Zn2BVO6 (C2/c, monoclinic) by ML-HSE06 → estimated VBM–CBM gap 4.1 eV
HfZr6Co2Sn2O19 (P1) by ML-HSE06 → estimated VBM–CBM gap 3.0 eV
Mo2HoTlO8 (C2/c, monoclinic) by ML-HSE06 (remark: 4f levels left out) → estimated VBM–CBM gap 3.8 eV
Ru4IrSr3O12 (P2/m, monoclinic) by ML-HSE06 → estimated VBM–CBM gap 0.1 eV
InTlBr4 (P-42c, tetragonal) by ML-HSE06 → estimated VBM–CBM gap 4.1 eV
BaTiTe3 (Pnma) by ML-G0W0 with spin-orbit coupling → estimated VBM–CBM gap 0.4 eV
ordered Ba0.25Ca0.75Si2O5 (P1, triclinic) by ML-HSE06 → estimated VBM–CBM gap 6.4 eV
GaAl3B2O9 (Cmcm, orthorhombic) by ML-DD-r2SCANH with spin-orbit coupling → estimated VBM–CBM gap 8.8 eV
Pt2HfO6 (Pmn21) by ML-DD-r2SCANH with spin-orbit coupling → estimated VBM–CBM gap 2.3 eV
Ir2CuKS4 (P-3m1, trigonal) by ML-G0W0 with spin-orbit coupling → estimated VBM–CBM gap 1.8 eV
Al2MgSe4 (I4/m, tetragonal) by ML-HSE06 → estimated VBM–CBM gap 3.3 eV
AsO (R-3m, rhombohedral) by ML-HSE06 → estimated VBM–CBM gap 0.9 eV
Ca2MoSe4 (P42/mbc) by ML-HSE06 → estimated VBM–CBM gap 0.3 eV
Mg3Sb4O12F2 (R-3m) by an ML model of an optimally tuned hybrid with spin-orbit coupling → estimated VBM–CBM gap 4.9 eV
PtMgLiO4 (Imma, orthorhombic) by ML-HSE06 → estimated VBM–CBM gap 0.1 eV
Mo3CeRbF21 (I4/m, tetragonal) by ML-HSE06 → estimated VBM–CBM gap 1.6 eV